Machine-learning estimates, not calculations

Crystal	Space group	Case	Method	Migration barrier [eV]
AlN	-	N-vacancy-assisted migration of N-site I, triply positive	ML-r²SCAN	4.57
ZnO	-	interstitial Se diffusion, net charge 0	estimated r²SCAN	0.77
rhombohedral LiTaO3	-	interstitial As diffusion, net charge +5	ML-estimated HSE06	3.21
AlAs	F-43m	Re migration by the interstitial mechanism, zinc-blende, charge +1	ML-predicted HSE06	1.24